crystal, space group, method, effective mass (holes) [m_0]
PbTiO3, P4mm, ML-DFT-r2SCAN, 0.60
BaAsO4, Cmmm, ML-r2SCAN+U, 2.41